Surrogate-model predictions for known or invented materials

* Sr2ZnZrSe5 (Pmmn): ML-r2SCAN hole mass 0.7 m_e
* Ba4In4Cl5F15 (R-3): ML-r2SCAN hole mass 10 m_e
* SnSi2Se6 (C2/c): ML-r2SCAN+rVV10 hole mass 1.2 m_e
* SrH2GeS4 (I222): ML-r2SCAN+rVV10 hole mass 1.1 m_e
* CaYTaIn2F16 (Pm): ML-r2SCAN hole mass 18 m_e
* Ca5PaTeP2O16 (Pcca): ML-r2SCAN hole mass 15 m_e
* C8H8I18O8 (P-1): ML-r2SCAN+rVV10 hole mass 1.5 m_e
* Ba6Bi2Al12Te27 (R3): ML-r2SCAN hole mass 3.2 m_e
* Ca5Cd3O8 (R-3m): ML-r2SCAN+rVV10 hole mass 1.8 m_e
* LaCd(ScF4)F6 (P21/c): ML-r2SCAN hole mass 11 m_e
* K2IrF6 (P42/mnm): ML-r2SCAN hole mass 17 m_e
* LaGaOTe2 (Pca21): ML-r2SCAN hole mass 0.6 m_e